Sc5Bi4Te in I4/m was studied in ML-r²SCAN+rVV10, where its C13 equals 35 GPa. Within ML-r²SCAN+U, BaNiCo2F8 in P-1 is found to have a C13 of 39 GPa. MoPd8 in I4/mmm was studied in ML-r²SCAN, where its C13 equals 171 GPa. Within ML-r²SCAN, Er2Ni3Si6 in Cmmm is found to have a C13 of 85 GPa. LaCr4Te8 in R-3m was studied in ML-r²SCAN, where its C13 equals 24 GPa. Within ML-r²SCAN, Sr2ReIrAuN2 in P4/mmm is found to have a C13 of 53 GPa. Within ML-r²SCAN, K2CeCu2S4 in C2/m is found to have a C13 of 24 GPa. WMoTeSe2S in P3m1 was studied in ML-r²SCAN+rVV10, where its C13 equals 11 GPa.